A fitted model's guesses for real and hypothetical materials

With ML-r²SCAN+rVV10, we obtain for amorphous Sn56Zn30Ni8Si6 oxide (remark: a learned potential made the glass) an elastic modulus (E) of 116 GPa.
Calculations on a-Zr₀.₅₅La₀.₄₅O₁.₀₈N₀.₄₆ with ML-r²SCAN+rVV10 (remark: a learned potential made the glass) yield an elastic modulus (E) of 103 GPa.
With ML-r²SCAN+rVV10, we obtain for a-SiO₂-TiO₂-ZrO₂-P₂O₅ (23.7 mol% TiO₂, 15.1 mol% ZrO₂ and 7.5 mol% P₂O₅, balance SiO₂) (remark: a learned potential made the glass) an elastic modulus (E) of 68 GPa.
With ML-r²SCAN+rVV10, we obtain for a-SiO₂-Y₂O₃-HfO₂ (25.1 mol% HfO₂ and 14.3 mol% Y₂O₃, balance SiO₂) (remark: a learned potential made the glass) an elastic modulus (E) of 91 GPa.
With ML-r²SCAN+rVV10, we obtain for amorphous Ti29Hf18Te36Se17 (remark: a learned potential made the glass) an elastic modulus (E) of 52.3 GPa.
With ML-r²SCAN+rVV10, we obtain for amorphous Sb26Si11Te56Se7 (remark: a learned potential made the glass) an elastic modulus (E) of 18.2 GPa.
With ML-r²SCAN+rVV10, we obtain for amorphous Al55In22Ga19Zn4 oxide (remark: a learned potential made the glass) an elastic modulus (E) of 130 GPa.
With ML-DFT-r2SCAN, we obtain for Ni₇₁Al₁₅Y₁₄ amorphous alloy (remark: a learned potential made the glass; the modulus is about 15% above a fully relaxed glass's) an elastic modulus (E) of 100 GPa.
With ML-r²SCAN+rVV10, we obtain for a-Te₅₈S₂₆Ga₁₆ (remark: a learned potential made the glass) an elastic modulus (E) of 23.0 GPa.
With ML-r²SCAN+rVV10, we obtain for a-B₂O₃-La₂O₃-SiO₂ (27.6 mol% SiO₂ and 21.6 mol% La₂O₃, balance B₂O₃) (remark: a learned potential made the glass) an elastic modulus (E) of 60 GPa.
With ML-r²SCAN+rVV10, we obtain for a-TiO₂-SiO₂-Ta₂O₅ (30.3 mol% SiO₂ and 8.1 mol% Ta₂O₅, balance TiO₂) (remark: a learned potential made the glass) an elastic modulus (E) of 90 GPa.
With ML-r²SCAN+rVV10, we obtain for amorphous Te88Ge12 oxide (remark: a learned potential made the glass) an elastic modulus (E) of 46.9 GPa.
Calculations on amorphous As48Ga37Y15 oxide with ML-r²SCAN+rVV10 (remark: a learned potential made the glass) yield an elastic modulus (E) of 74 GPa.
With ML-r²SCAN+rVV10, we obtain for a-Se₃₃In₃₂Si₂₂Te₁₃ (remark: a learned potential made the glass) an elastic modulus (E) of 31.1 GPa.
With ML-r²SCAN+rVV10, we obtain for amorphous B62Ni16Si16O6 at 2.915 g/cm³ (remark: a learned potential made the glass) an elastic modulus (E) of 292 GPa.
With ML-r²SCAN+rVV10, we obtain for a-SiO₂-P₂O₅-SrO (17 mol% P₂O₅ and 15.2 mol% SrO, balance SiO₂) (remark: a learned potential made the glass) an elastic modulus (E) of 54 GPa.
With ML-r²SCAN+rVV10, we obtain for amorphous La84Ge8Ba8 oxide (remark: a learned potential made the glass) an elastic modulus (E) of 72 GPa.
With ML-r²SCAN+rVV10, we obtain for a-SiO₂-GeO₂-Nb₂O₅ (33.8 mol% GeO₂ and 2.6 mol% Nb₂O₅, balance SiO₂) (remark: a learned potential made the glass) an elastic modulus (E) of 57 GPa.
With ML-r²SCAN+rVV10, we obtain for a-Ge₅₃Se₄₇ (remark: a learned potential made the glass) an elastic modulus (E) of 33.3 GPa.
Calculations on a-Nb₂O₅-La₂O₃ (36 mol% La₂O₃, balance Nb₂O₅) with ML-r²SCAN+rVV10 (remark: a learned potential made the glass) yield an elastic modulus (E) of 74 GPa.
With ML-DFT-r2SCAN, we obtain for a-N₆₃Zr₃₇ (remark: a learned potential made the glass; the modulus is about 15% above a fully relaxed glass's) an elastic modulus (E) of 161 GPa.
Calculations on amorphous Si51Cu36Fe13 oxide with ML-r²SCAN+rVV10 (remark: a learned potential made the glass) yield an elastic modulus (E) of 66 GPa.
With ML-r²SCAN+rVV10, we obtain for amorphous Si60Y40 oxynitride with 50% N (remark: a learned potential made the glass) an elastic modulus (E) of 133 GPa.
Calculations on a-Si₀.₆₃Al₀.₃₂Y₀.₀₅O₀.₅₃N₀.₈₆ with ML-r²SCAN+rVV10 (remark: a learned potential made the glass) yield an elastic modulus (E) of 189 GPa.